Within ML-r2SCAN meta-GGA, amorphous Mg–Ta–O (27.4 at.% Mg, 12.9 at.% Ta and 59.7 at.% O) (remark: a learned potential made the glass) is found to have an estimated energy gap including band tails of 3.91 eV.

Within ML-r2SCAN meta-GGA, monoclinic Ag1 Au5 Pd6 in P2/m, #10 is found to have a plasma energy of 5.50 eV.

Within ML-r2SCAN meta-GGA, YSc2Te8C4Se6 in P31 is found to have a shear modulus G of 7.4 GPa.

Within ML-r2SCAN+rVV10 with HSE06 band edges, monolayer ZrSe2 on Sb(0001) (remark: this method failed a lab check) is found to have an n-type Schottky barrier of 0.21 eV.

A (110) slab of cubic Ge1 Ta3 in Pm-3n, #223 was studied in ML-r2SCAN meta-GGA, where its work function equals 4.22 eV.

the In<sub>x</sub>Ga<sub>1−x</sub>Sb (x = 0.1875)/In<sub>0.25</sub>Al<sub>0.75</sub>As<sub>0.875</sub>Sb<sub>0.125</sub> heterojunction, (001) orientation, at the in-plane lattice constant of InP was studied in ML-HSE06+SOC (remark: this method failed a lab check), where its valence band offset E<sub>v</sub>(In<sub>0.1875</sub>Ga<sub>0.8125</sub>Sb) − E<sub>v</sub>(In<sub>0.25</sub>Al<sub>0.75</sub>As<sub>0.875</sub>Sb<sub>0.125</sub>) equals 1.14 eV.

Within ML-r2SCAN meta-GGA, paired B-on-Ni and Ni-on-B antisites in hexagonal B2 Ni6 Pb5 in P-62m, #189 (charge: 0) is found to have a defect formation energy E<sub>form</sub> of a closely spaced antisite pair of 2.33 eV.

A (100) slab of monoclinic F1 O1 Pu1 in P2<sub>1</sub>/c, #14 was studied in ML-r2SCAN meta-GGA, where its work function equals 3.38 eV.